{"compound": "rhombohedral Nb3AsV6O24", "space_group": "R3, No. 146", "method": "ML-DFT (r2SCAN)", "max. phononic bandgap width [cm⁻¹]": 176}
{"compound": "tetragonal LiCoGaF6", "space_group": "P42nm, No. 102", "method": "ML-hybrid DFT (HSE06)", "clamped-ion polarisability [Å³ per formula unit]": 6.58}